| compound | space group | method | valence-band spin splitting [meV] |
|---|---|---|---|
| GaMgLiTe3 | Cm | ML-r2SCAN with spin–orbit coupling | 0.32 |
| AgLi2NaK2P2 | R3 | ML-r2SCAN with spin–orbit coupling | 0.08 |
| HgLa3SbSe7 | P63 | ML-r2SCAN with spin–orbit coupling | 31.41 |
| TaOBr3 | P21/m | ML-r2SCAN with spin–orbit coupling | 0.00 |